Output of a DFT surrogate for real and hypothetical materials:

With ML-DFT-r2SCAN, we obtain for Er<sub>9</sub>Ga<sub>4</sub>O<sub>18</sub>S [P2<sub>1</sub>2<sub>1</sub>2] a largest longitudinal piezoelectric charge coefficient of 1.6 pC/N.

Calculations on FeNbO<sub>6</sub>Zn<sub>2</sub> [R3] with ML-r2SCAN+U and HSE06 yield a largest longitudinal piezoelectric charge coefficient of 16.6 pC/N.

Calculations on Ag<sub>4</sub>Te<sub>4</sub>Zr [I-42m] with ML-r2SCAN+rVV10 and r2SCAN yield a largest longitudinal piezoelectric charge coefficient of 4.9 pC/N.

With ML-DFT-r2SCAN, we obtain for AgSc<sub>5</sub>Se<sub>8</sub> [F-43m] a largest longitudinal piezoelectric charge coefficient of 1.3 pC/N.

Calculations on In<sub>2</sub>Mg<sub>3</sub>O<sub>6</sub> [R3] with ML-r2SCAN+rVV10 and r2SCAN yield a largest longitudinal piezoelectric charge coefficient of 5.9 pC/N.

With ML-r2SCAN+U and HSE06, we obtain for F<sub>6</sub>FeLi<sub>2</sub>Mn [Amm2] a largest longitudinal piezoelectric charge coefficient of 3.9 pC/N.

Calculations on Li<sub>8</sub>P<sub>4</sub>Ti [P4<sub>2</sub>mc] with ML-DFT-r2SCAN yield a largest longitudinal piezoelectric charge coefficient of 3.1 pC/N.

Calculations on O<sub>5</sub>PSn [P2<sub>1</sub>2<sub>1</sub>2<sub>1</sub>] with ML-r2SCAN+U and HSE06 yield a largest longitudinal piezoelectric charge coefficient of 1.2 pC/N.